Approximate values from a learned model for known or invented materials

We ran ML-r2SCAN on amorphous Ta66Sb22Al12 oxide (remark: a learned potential made the glass) and found that its predicted Eg (with band tails) is 3.50 eV.
We ran ML-r²SCAN+rVV10 on amorphous As50Zn33In17 oxide (remark: a learned potential made the glass) and found that its mass density is 5.12 g/cm3.
When K6Zn2In2NiAgO12 (space group C2/c) is calculated with ML-r²SCAN+U, the CBM effective mass is 8.4 mₑ.
We ran ML-r2SCAN on Ba3Mn5Bi3Au5 (space group P63/mmc) and found that its elastic shear modulus is 24.5 GPa.